Wherever a method is named below, the value is a machine-learned estimate of what it would give, not a calculation or measurement. Some random noise has been added.

We consider Ba on a lattice site neighboring C on a lattice site in Si (elemental silicon), for which the ML-HSE06 E$_b$ (neutral pair from neutral constituents, energy released on pairing) is about 1.47 eV.
Q: What is the ML-r²SCAN solute segregation energy (energy with the dopant at its preferred interface site less that with it in the semiconductor) for W at an interstitial site at the Ge(111) face beneath a layer of Cr (bcc) (remark: an idealized interface)? A: -3.3 eV.
The short answer is that the ML-r2SCAN+rVV10 relaxed film-substrate work of separation for a layer of Ir(001) on a substrate of Bi2O3(010) with 7.5 atoms of Cl per square nanometre sandwiched between them (remark: this method failed a lab check: a work of adhesion's change between two substrates) is 0.42 J m⁻².
For the P_Si–Liᵢ complex in zinc-blende Si₀.₅Ge₀.₅ (an ordered alloy), the ML-HSE06 binding energy (neutral pair from neutral constituents, positive if bound) is 0.5 eV.
Turning to a vacancy with three N and one Zn on neighbouring lattice sites in diamond-cubic germanium, the ML-HSE06 total association energy (energy released when the vacancy and all dopants come together, all species neutral) amounts to 6.1 eV.
Method: ML-r²SCAN; property: work of separation after relaxation; structure: Fe(110) deposited over Si at an areal density of 11.2 nm^-2 on baddeleyite-structured ZrO2(001) (remark: not checked against measurements); value: 0.8 J m⁻².
Next is the S(P)-W(In) complex in indium monophosphide, where ML-HSE06 puts the pairing energy (neutral defects, energy released on pairing) at -0.07 eV.
The interface segregation energy (referenced to the dopant inside the semiconductor, negative if the best interface site attracts it) for a single Zn interstitial placed at the YPt2 (relaxed from COD 2310882)-on-Si(110) interface (remark: an idealized interface), according to ML-r²SCAN, is -1.4 eV.
The ML-HSE06 complex binding energy (energy released on pairing) for neutral pair from neutral constituents for a silver–lithium defect pair (Agᵢ–Li_Si) in zinc-blende Si₀.₅Ge₀.₅ (alloy in an ordered configuration) is 3.21 eV.
The ML-HSE06 result for the binding energy (neutral defects, energy released on pairing) of a Ga–Mo defect pair (Ga_{Ge}–Mo_{Ge}) in diamond-cubic germanium (Fd-3m) is about 0.08 eV.
Within the ML-HSE06 approximation, the pairing energy (neutral pair from neutral constituents, energy cost of separating the pair) for the Li–Ti complex (Li_i–Ti_i) in diamond-cubic germanium takes the value about 0.8 eV.
For a system consisting of Ni on N's site next to interstitial Cr in Si2N2O (Cmc21), the ML-HSE06 association energy (neutral pair from neutral constituents, positive if bound) is 3.8 eV.
Applied to a layer of CuAu(101) on a substrate of SnO2(101) with C at a coverage of 0.60 ML sandwiched between them (remark: not checked against measurements), ML-r²SCAN gives the interfacial work of separation (both surfaces relaxed, impurity retained by the one that binds it more strongly) as 0.59 J m⁻².
For the pair binding energy (neutral pair from neutral constituents, positive = bound) for the As-vacancy pair (As_{F}–V_{Ca}) in fluorite CaF2, the ML-HSE06 value is 6.8 eV.
With exchange and correlation described by ML-r²SCAN, the segregation energy (energy change on moving the dopant from inside the semiconductor to its most stable interface site) for one Sc atom in an interstitial position where a-TiZrO4 meets Ge(001) (remark: an idealized interface; a learned potential made the glass) is -4.6 eV.
In the case of Ni(001) on CaF2(111) with H impurities at 3.4e14 cm⁻² between them (remark: this method failed a lab check: a work of adhesion's change between two substrates), the separation energy per unit area (after relaxation, impurity kept on the side that minimizes the energy) from ML-r2SCAN+rVV10 is 0.52 J m⁻².
The ML-HSE06 result for the complex binding energy (neutral defects, positive if bound) of the Be-Bi pair (Be_Si–Bi_Si) in silicon is 2.1 eV.
